Compound	Theory	Remark	Electron barrier from the first layer into the second [eV]
LaGaO$_3$/AgSb$_{0.5}$Ta$_{0.5}$O$_3$ on a (001) BaZr$_{0.25}$Ge$_{0.75}$O$_3$ substrate	an ML model of a dielectric-dependent hybrid + SOC	this method failed a lab check	-1.5
LaAl0.25Lu0.75O3/PbZrO3 on Ba0.5Ca0.5Sn0.75Ti0.25O3(001)	an ML model of a dielectric-dependent hybrid + SOC	this method failed a lab check	-2.7
PbSnO$_3$/Ba$_{0.5}$Sr$_{0.5}$Hf$_{0.75}$Ti$_{0.25}$O$_3$ on a (001) BiScO$_3$ substrate	an ML model of a dielectric-dependent hybrid + SOC	this method failed a lab check	0.7
β-Al1.5Ga0.5O3/β-Ga2O3 on β-Ga2O3(−201)	an ML model of a dielectric-dependent hybrid + SOC	this method failed a lab check	-1.2
KNbO$_3$/Pb$_{0.5}$Sr$_{0.5}$TiO$_3$ on a (001) Ba$_{0.5}$Sr$_{0.5}$HfO$_3$ substrate	an ML model of a dielectric-dependent hybrid + SOC	this method failed a lab check	0.4
β-Al0.5Ga1.5O3/β-Al0.5In0.25Ga1.25O3 on β-AlGaO3(−201)	an ML model of a dielectric-dependent hybrid + SOC	this method failed a lab check	-0.1
β-Al1.25In0.25Ga0.5O3/β-Al0.5Ga1.5O3 on β-Al0.75In0.5Ga0.75O3(−201)	an ML model of a dielectric-dependent hybrid + SOC	this method failed a lab check	-0.5
Ca$_{0.5}$Ba$_{0.5}$TiO$_3$/BaTi$_{0.75}$Zr$_{0.25}$O$_3$ on a (001) BaHf$_{0.75}$Ge$_{0.25}$O$_3$ substrate	an ML model of a dielectric-dependent hybrid + SOC	this method failed a lab check	0.0
PbSnO$_3$/CaHfO$_3$ on a (001) Ba$_{0.5}$Pb$_{0.5}$TiO$_3$ substrate	an ML model of a dielectric-dependent hybrid + SOC	this method failed a lab check	2.8
β-AlGa$_{0.5}$In$_{0.5}$O$_3$/β-Ga$_{1.5}$Al$_{0.5}$O$_3$ on a (001) β-Al$_{0.75}$Ga$_{1.25}$O$_3$ substrate	an ML model of a dielectric-dependent hybrid + SOC	this method failed a lab check	0.4
PbTiO$_3$/Y$_{0.5}$Bi$_{0.5}$Sc$_{0.25}$Lu$_{0.75}$O$_3$ on a (001) PrScO$_3$ substrate	an ML model of a dielectric-dependent hybrid + SOC	this method failed a lab check	1.8
Bi$_{0.5}$La$_{0.5}$AlO$_3$/NaSbO$_3$ on a (001) SrTiO$_3$ substrate	an ML model of a dielectric-dependent hybrid + SOC	this method failed a lab check	-1.8
La$_{0.5}$Bi$_{0.5}$Al$_{0.75}$In$_{0.25}$O$_3$/SrTi$_{0.75}$Hf$_{0.25}$O$_3$ on a (001) La$_{0.5}$Y$_{0.5}$ScO$_3$ substrate	an ML model of a dielectric-dependent hybrid + SOC	this method failed a lab check	-0.7
β-Ga$_{0.75}$Al$_{1.25}$O$_3$/β-Al$_{0.5}$In$_{0.25}$Ga$_{1.25}$O$_3$ on a (001) β-Al$_{0.75}$Ga$_{1.25}$O$_3$ substrate	an ML model of a dielectric-dependent hybrid + SOC	this method failed a lab check	-1.0
AgNbO$_3$/KNbO$_3$ on a (001) SrZr$_{0.5}$Hf$_{0.5}$O$_3$ substrate	an ML model of a dielectric-dependent hybrid + SOC	this method failed a lab check	0.0
Pb$_{0.5}$Ba$_{0.5}$TiO$_3$/BaSnO$_3$ on a (001) Ba$_{0.5}$Pb$_{0.5}$Hf$_{0.25}$Sn$_{0.75}$O$_3$ substrate	an ML model of a dielectric-dependent hybrid + SOC	this method failed a lab check	-0.6
CaSn$_{0.25}$Zr$_{0.75}$O$_3$/Sr$_{0.5}$Ba$_{0.5}$ZrO$_3$ on a (001) LaInO$_3$ substrate	an ML model of a dielectric-dependent hybrid + SOC	this method failed a lab check	-0.6
β-In$_{0.5}$Al$_{1.5}$O$_3$/β-Ga$_{1.75}$In$_{0.25}$O$_3$ on a ($\bar{2}$01) β-Al$_{0.5}$Ga$_{1.5}$O$_3$ substrate	an ML model of a dielectric-dependent hybrid + SOC	this method failed a lab check	-1.0
PbZr0.5Ti0.5O3/AgTaO3 on La0.5Bi0.5Al0.75Sc0.25O3(001)	an ML model of a dielectric-dependent hybrid + SOC	this method failed a lab check	-0.2
SrSn$_{0.25}$Hf$_{0.75}$O$_3$/CaSnO$_3$ on a (001) SrHfO$_3$ substrate	an ML model of a dielectric-dependent hybrid + SOC	this method failed a lab check	-2.4
BaZrO$_3$/LaInO$_3$ on a (001) Ba$_{0.5}$Ca$_{0.5}$ZrO$_3$ substrate	an ML model of a dielectric-dependent hybrid + SOC	this method failed a lab check	0.0
LaGaO3/Ca0.5Pb0.5SnO3 on KNbO3(001)	an ML model of a dielectric-dependent hybrid + SOC	this method failed a lab check	-1.4
AgSb$_{0.25}$Ta$_{0.75}$O$_3$/KNb$_{0.75}$Ta$_{0.25}$O$_3$ on a (001) PrScO$_3$ substrate	an ML model of a dielectric-dependent hybrid + SOC	this method failed a lab check	-0.7
Pb$_{0.5}$Ba$_{0.5}$HfO$_3$/SrHf$_{0.25}$Zr$_{0.75}$O$_3$ on a (001) PbZr$_{0.5}$Hf$_{0.5}$O$_3$ substrate	an ML model of a dielectric-dependent hybrid + SOC	this method failed a lab check	0.8